Surrogate-model predictions

surrogate r²SCAN+rVV10 run on Co(0001) on a C-terminated Ti3AlC(001) (antiperovskite structure) substrate (remark: this method has passed no lab check, and failed one on pairs that react) finished: W_sep = 3.8 J m⁻²
surrogate r²SCAN+rVV10 run on Ni3Sn4(100) (C2/m) on Ru2Si(001) (Pnma) finished: W_sep = 3.52 J m⁻²
surrogate r²SCAN+rVV10 run on LaCu2(0001) (P6/mmm) on SrTa2O6(101) (Pnma) (remark: this method failed a lab check: work of separation) finished: W_sep = 1.01 J m⁻²
surrogate r²SCAN+rVV10 run on Al(001) on NiSi2(110) (fluorite structure) (remark: this method has passed no lab check, and failed one on pairs that react) finished: W_sep = 2.09 J m⁻²
surrogate r²SCAN+rVV10 run on P6/mmm BaAg5(0001) on Pm-3m LaPb3(110) finished: W_sep = 1.43 J m⁻²
surrogate r²SCAN+rVV10 run on MgAu(110) (Pm-3m) on RuSi(100) (P213) (remark: this method failed a lab check: work of separation) finished: W_sep = 2.52 J m⁻²
surrogate r²SCAN+rVV10 run on KZnF3(100) (Pm-3m) on BeTe(100) (F-43m) finished: W_sep = 1.44 J m⁻²
surrogate r²SCAN+rVV10 run on NbC(100) (Fm-3m) on RhTe(10-10) (P63/mmc) finished: W_sep = 0.92 J m⁻²
surrogate r²SCAN+rVV10 run on NdSb(100) (Fm-3m) on TlBiTe2(10-14) (R-3m) (remark: this method failed a lab check: work of separation) finished: W_sep = 0.92 J m⁻²
surrogate r²SCAN+rVV10 run on BaMg2As2(0001) (P-3m1) on Si(110) (Fd-3m) finished: W_sep = 1.1 J m⁻²
surrogate r²SCAN+rVV10 run on PrHg(111) (Pm-3m) on NbIr3(100) (Pm-3m) finished: W_sep = 3.74 J m⁻²
surrogate r²SCAN+rVV10 run on Pm-3m CoAl(110) on C2/m Ti8Se3(001) finished: W_sep = 3.05 J m⁻²
surrogate r²SCAN+rVV10 run on Ca(001) on a ZrSi(210) (FeB structure) substrate (remark: this method has passed no lab check, and failed one on pairs that react) finished: W_sep = 1.69 J m⁻²
surrogate r²SCAN+rVV10 run on Pt5Se4(001) (P21/c) on CaTe(100) (Fm-3m) (remark: this method failed a lab check: work of separation) finished: W_sep = 0.84 J m⁻²
surrogate r²SCAN+rVV10 run on KF(100) (Fm-3m) on AgScSe2(10-14) (P-3m1) finished: W_sep = 0.45 J m⁻²
surrogate r²SCAN+rVV10 run on PtCoO2(0001) (R-3m) on BaMg2Sb2(0001) (P-3m1) (remark: this method failed a lab check: work of separation) finished: W_sep = 3.26 J m⁻²
surrogate r²SCAN+rVV10 run on TiAl3(001) (I4/mmm) on SiO2(001) (P43212) (remark: this method failed a lab check: work of separation) finished: W_sep = 2.54 J m⁻²
surrogate r²SCAN+rVV10 run on CdZnTe2(001) (P-4m2) [zincblende (100)] on GaSb(110) (F-43m) finished: W_sep = 0.33 J m⁻²
surrogate r²SCAN+rVV10 run on TaGe2(0001) (P6222) on NaF(100) (Fm-3m) (remark: this method failed a lab check: work of separation) finished: W_sep = 0.6 J m⁻²
surrogate r²SCAN+rVV10 run on Ta5Si3(110) (I4/mcm) on Nb3Si(110) (P42/n) finished: W_sep = 5.06 J m⁻²
surrogate r²SCAN+rVV10 run on NaScO2(0001) (R-3m) on Be2C(111) (Fm-3m) finished: W_sep = 0.36 J m⁻²
surrogate r²SCAN+rVV10 run on BP(110) (F-43m) on GeSb2Te4(0001) (R-3m) finished: W_sep = 0.33 J m⁻²
surrogate r²SCAN+rVV10 run on Pa-3 PdSb2(110) on P63/mmc NiSb(10-11) finished: W_sep = 2.13 J m⁻²
surrogate r²SCAN+rVV10 run on Sb2TeSe2(0001) (R3m) on Pr2O2S(0001) (P-3m1) finished: W_sep = 0.47 J m⁻²